Neural-network predictions for possibly hypothetical materials

Calculations on B0.7La0.3O1.5 deposited on SiGe with ML-r²SCAN with hybrid band edges (remark: a learned potential made the glass; this method failed a lab check) yield a barrier height for electrons going from the semiconductor to the insulator of 3.22 eV.